Values estimated by a neural network for possibly hypothetical materials (not simulated directly).

amorphous Lu0.75P0.25O1.75 was studied in ML-r²SCAN (remark: a learned potential made the glass), where its εs equals 12.